Machine-learning estimates, not calculations

monoclinic hafnia (P2<sub>1</sub>/c), (Na<sub>Hf</sub> + H<sub>i</sub>) complex by surrogate HSE06 → binding energy (positive if they attract) (Fermi level at mid-gap) 1.38 eV